Estimates, from a fitted model

# ML-estimated total thermal conductivity [W/m·K]; ML-estimated melting temperature [kelvins]; ML-estimated average volume per atom [Å³ per atom]; ML-estimated Debye characteristic temperature [K]; ML-estimated bulk modulus [gigapascals]
K2Li2SiO4 = 1.67 1273 13.02 480 56
cubic Zn2Si (Fm-3m) = 12.2 982 17.27 400 77
Zr0.9Y0.1O1.926 = 2.93 2374 11.64 550 183
InSi0.02Ge0.98Se = 5.8 1025 26.6 200 35.3
NiSn3P4 = 15.4 886 20.2 310 79
MoO2(NO3)2 = 1.91 446 13.76 260 16.8
Al0.36In0.64As = 6.1 1294 25.8 280 66
Rh0.67Se1.88S0.12 = 3.47 1200 19.34 290 96
Sr4PrAl3O10 = 1.44 1989 14.41 460 107
Ga0.7TeAl0.3 = 4.99 1079 30.2 180 28.6
Cs2SnI5.67Cl0.33 (Fm-3m) = 0.393 716 43.7 100 10.6
MgTi2NiS6 = 1.46 1341 17.85 370 67
MnSb2Te3.8Fe0.2 = 0.96 872 29.6 160 28.5
tetragonal BCuSO (P4/nmm) = 3.62 1139 12.63 410 89
Cs3LiDyAg3Se5 = 0.413 1208 29.2 170 28.8
BiClSe (P4/nmm) = 0.92 807 27.2 150 30.6
CuMn0.12Ge1.88S4 = 2.10 966 21.1 280 44.6
orthorhombic Li0.92Ag0.08InSe2 (Pna2_1) = 2.63 1143 25.6 220 35.2
Sr3Li2Zn8N8 = 4.32 1469 12.86 480 114
Li3C = 17.7 989 13.08 530 35.2
LiZn2Br5 = 0.97 618 27.8 160 16.6
HoBP3N3O6 = 3.66 1371 12.83 500 89
monoclinic KLu0.5Tm0.5W2O8 (C2/c) = 2.71 1509 12.92 300 113
Ce0.9V0.1O2 = 7.0 2550 13.37 440 194
RbTlS2 = 0.88 896 28.8 160 22.1
Cd2P = 2.37 921 22.4 210 63
KSm(WS4)2 = 1.34 1173 25.0 190 29.4
CaCuTaO4F = 2.64 1699 12.04 410 118
Sr1.16La0.84RhO4 = 2.20 1957 13.74 390 134
K3NbSe3O = 0.79 974 29.8 170 18.3
Mn3H7NF10 = 1.58 628 10.42 370 37.1
Na2YbYF8 = 2.57 1303 12.89 380 70